# Machine-learning estimates for known or invented materials

We ran ML-HSE06 on amorphous Te81La19 oxide (remark: a learned potential made the glass) and found that its predicted gap with tail states is 3.60 eV.